Machine-learning estimates (not simulated directly).

Crystal	Symmetry	Case	Theory	Remark	Result
amorphous Hf0.64Ba0.36O1.64	-	-	ML-r2SCAN	a learned potential made the glass	static dielectric constant ε_0 16.0
calcium germanide (Ca2Ge7)	R-3m, no. 166	(0001) surface plane	ML-LDA	-	surface energy 0.83 J/m2
KSc2OTe2	P4/mmm, no. 123	(102) surface plane	an ML model of the study of adsorption in HSE06 (starting from r2SCAN's structures)	-	energy of adsorption of CO from the Heyd–Scuseria–Ernzerhof (HSE06) functional -1.15 eV
MoSi2N4 monolayer supported on Ti3C2Cl2	-	-	ML-r2SCAN+rVV10	-	work of separation without relaxation 0.29 J/m2